Estimated by a model fitted to DFT

{"compound": "C40 TaGe2(0001)/MAX-phase Ti2AlN(0001) junction", "method": "estimated r²SCAN+rVV10", "work of separation [J/m²]": 5.3}